Machine-learning estimates, not calculations

Fm-3m PbTe(100) on P-421m BaSe3(001); ML-predicted r2SCAN+rVV10; ideal work of separation (W_sep) 0.34 J m-2
hexagonal BaAg5(10-10) on an orthorhombic MgB7(011) substrate; ML-predicted r2SCAN+rVV10 (remark: this method failed a lab check: work of separation); ideal work of separation (W_sep) 2.12 J m-2
bcc Cr(110) on a tetragonal KAlF4(001) substrate; ML-predicted r2SCAN+rVV10 (remark: this method failed a lab check: work of separation); ideal work of separation (W_sep) 0.11 J m-2
P63/mmc Mg(0001) on Pnma CaSnO3(100); ML-predicted r2SCAN+rVV10 (remark: this method failed a lab check: work of separation); ideal work of separation (W_sep) 2.37 J m-2
tetragonal WSi2(001) on a CsCl-type HoMg(100) substrate; ML-predicted r2SCAN+rVV10; ideal work of separation (W_sep) 3.54 J m-2
rhombohedral Ni3S2(10-11) on a body-centered cubic Nb(100) substrate; ML-predicted r2SCAN+rVV10; ideal work of separation (W_sep) 3.53 J m-2
oP10-CrB4(100) on a hexagonal Zr5Al3C(10-10) substrate; ML-predicted r2SCAN+rVV10; ideal work of separation (W_sep) 4.66 J m-2
tetragonal KrF2(112) on an orthorhombic Sr2SnS4(010) substrate; ML-predicted r2SCAN+rVV10; ideal work of separation (W_sep) 1.42 J m-2
face-centered cubic Pd(111) on a cubic Nb3Sn(110) substrate; ML-predicted r2SCAN+rVV10; ideal work of separation (W_sep) 5.41 J m-2
cubic Mo3Si(100) on a cubic ZrN(100) substrate; ML-predicted r2SCAN+rVV10; ideal work of separation (W_sep) 2.67 J m-2
rhombohedral ZnGeO3(0001) on a cubic PbS(111) substrate; ML-predicted r2SCAN+rVV10; ideal work of separation (W_sep) 0.58 J m-2
P63/mmc Dy(10-11) on P4/nmm Ta2Se(001); ML-predicted r2SCAN+rVV10; ideal work of separation (W_sep) 1.64 J m-2
cubic ZnGa2O4(100) on an antiferroelectric PbZrO3(001) substrate; ML-predicted r2SCAN+rVV10; ideal work of separation (W_sep) 1.94 J m-2
face-centered cubic Pb(111) on an orthorhombic KAuO2(001) substrate; ML-predicted r2SCAN+rVV10 (remark: this method failed a lab check: work of separation); ideal work of separation (W_sep) 0.26 J m-2
hexagonal NiAs(10-10) on a cubic LuRh2(111) substrate; ML-predicted r2SCAN+rVV10; ideal work of separation (W_sep) 2.93 J m-2
cubic SrTl(100) on a trigonal AgScSe2(10-10) substrate; ML-predicted r2SCAN+rVV10 (remark: this method failed a lab check: work of separation); ideal work of separation (W_sep) 1.65 J m-2
Fd-3m PrPt2(110) on I4/mcm W5Si3(110); ML-predicted r2SCAN+rVV10; ideal work of separation (W_sep) 3.66 J m-2
Y2SiO5(−111)/Pd(111) interface; ML-predicted r2SCAN+rVV10 (remark: this method failed a lab check: a work of adhesion's change between two substrates); separation work 1.2 J m-2
Fd-3m ZrMo2(111) on R-3c Al2O3(0001); ML-predicted r2SCAN+rVV10 (remark: this method failed a lab check: work of separation); ideal work of separation (W_sep) 2.44 J m-2
OsB2(110)/Al(111) interface; ML-predicted r2SCAN+rVV10 (remark: this method has passed no lab check, and failed one on pairs that react); separation work 2.73 J m-2
hexagonal Ta2GaC(0001) on a trigonal La2O2S(0001) substrate; ML-predicted r2SCAN+rVV10 (remark: this method failed a lab check: work of separation); ideal work of separation (W_sep) 1.69 J m-2
Cu3Au-type NbIr3(100) on a CsCl-type ErMg(110) substrate; ML-predicted r2SCAN+rVV10; ideal work of separation (W_sep) 4.55 J m-2
cubic ZrC(100) on a C11b TaNi2(001) substrate; ML-predicted r2SCAN+rVV10; ideal work of separation (W_sep) 3.34 J m-2
Pm-3m YPt3(100) on F-43m CdS(110); ML-predicted r2SCAN+rVV10 (remark: this method failed a lab check: work of separation); ideal work of separation (W_sep) 1.67 J m-2